Estimated by a model fitted to DFT

| Formula | Functional | Work of separation [J/m²] |
|---|---|---|
| tetragonal ZrO2(100)/cubic BaO(100) stack | ML-estimated r²SCAN+rVV10 | 1.04 |